Machine-learning estimates, not calculations

| formula | symmetry | case | theory | remark | result |
|---|---|---|---|---|---|
| CuAu-I ordered InGaAs2 | - | Li_In-H_i complex, an ordered alloy | ML-predicted HSE06 | - | binding energy, neutral complex from neutral partners 1.57 eV |
| beta-Si3N4 | - | first-neighbour pair formed by Re at a site normally held by Si and the Na interstitial | ML-HSE06 | shallow levels aren't counted | thermodynamic charge transition level (+1/0) from the valence band 3.26 eV |
| Rh | Fm-3m | O substituting Rh and migrating via a Rh vacancy, fcc | ML-estimated r2SCAN | - | diffusion barrier 1.13 eV |
| θ-Al2O3 | C2/m | nearest-neighbour configuration of Be on the Al sublattice and one F atom in an interstitial position | estimated HSE06 | - | binding energy of the pair in charge state 0 1.26 eV |
| β-Ga2O3 | - | carbon atom occupying an oxygen site paired with nitrogen in place of one oxygen atom | estimated HSE06 | - | binding energy of the neutral pair 1.56 eV |
| hexagonal La2O3 | - | O_La-Cl_i pair | surrogate HSE06 | shallow levels aren't counted | ε(-2/-4) − E_V 3.68 eV |
| HfO2 | Pca21 | chromium migration by the interstitial mechanism, polar orthorhombic, charge +6 | estimated HSE06 | - | migration barrier 2.51 eV |
| wurtzite GaN | - | Ca substituting for Ga and one Ba atom in place of a host Ga atom side by side | estimated HSE06 | - | stabilization energy of the pair in Ba_Ga(-1) + Ca_Ga(-1) → Ba_Ga–Ca_Ga(-2) -0.32 eV |
| HfZrO4 | Pc | Mg on Hf's site next to interstitial N, an ordered alloy | ML-HSE06 | shallow levels aren't counted | transition level for +2/+1 relative to the VBM 1.15 eV |
| 3C-SiC | - | Be at a Si site next to S in place of one Si atom | ML-HSE06 | - | binding energy of the neutral pair 4.23 eV |
| bixbyite Y2O3 | - | one N atom in place of a host O atom and the Na-on-Y substitution side by side | estimated HSE06 | - | binding energy (positive if they attract) (N_O(+4) + Na_Y(-2) → N_O–Na_Y(+2)) 3.37 eV |
| bixbyite In2O3 | - | C on In's site next to C on O's site | ML-HSE06 | shallow levels aren't counted | ε(+4/+3) measured down from the conduction band edge 0.72 eV |
| wurtzite AlN | - | interstitial Mn atom paired with the O-on-N substitution at nearest-neighbour distance | surrogate HSE06 | - | binding energy for E_F pinned at the conduction band's bottom 1.09 eV |
| cubic GaAs | - | substitutional lanthanum on the gallium sublattice paired with interstitial chromium | surrogate HSE06 | shallow levels aren't counted | location of ε(+2/+1) above the valence band edge 0.19 eV |
| diamond cubic Si | Fd-3m | one N atom in place of a host Si atom immediately neighbouring an interstitial Fe atom | ML-predicted HSE06 | - | association energy for N_Si(-1) + Fe_i(0) → N_Si–Fe_i(-1) 1.14 eV |
| AlAs | - | interstitially diffusing C [+2], zinc-blende | estimated r2SCAN | - | activation energy for migration 0.96 eV |